compound & space group & case & theory & formation energy of a pair of neighbouring anti-site defects [eV] \\
\hline
GaBAs2 & P-4m2 & B and Ga on each other's sites, charge: 0 & ML-DFT-r2SCAN & 0.29 \\
Mg4Ga10Hg6Se8S17 & C2 & single Ga ↔ S site swap, charge: 0 & ML-DFT-r2SCAN & 3.90 \\
SrSnO3 & Pnma & single Sn ↔ Sr site swap, charge: 0 & ML-DFT-r2SCAN & 4.40 \\
HfRh4Al3 & R-3m & single Al ↔ Hf site swap, charge: 0 & ML-DFT-r2SCAN & 0.29 \\
La2Ag2O5 & C2/m & single Ag ↔ La site swap, charge: 0 & ML-DFT-r2SCAN & 1.05 \\
Rb2AgAlSb2 & Ibam & single Sb ↔ Ag site swap, charge: 0 & ML-DFT-r2SCAN & 2.05 \\
Pd12Cu3Al & P4/mmm & single Al ↔ Cu site swap, charge: 0 & ML-DFT-r2SCAN & -0.03 \\
Ca3In & P63/m & In and Ca on each other's sites, charge: 0 & ML-DFT-r2SCAN & 1.60 \\
Mg3Ni2Ge & Fd-3m & single Ni ↔ Mg site swap, charge: 0 & ML-DFT-r2SCAN & 1.75 \\
Ca3MoN4 & Pmn21 & single Ca ↔ Mo site swap, charge: 0 & ML-DFT-r2SCAN & 4.75 \\
Ta3Cr15Si8 & P4/mbm & single Ta ↔ Si site swap, charge: 0 & ML-DFT-r2SCAN & 1.54 \\
Zr2Co2P & P4/mbm & single Co ↔ P site swap, charge: 0 & ML-DFT-r2SCAN & 1.75 \\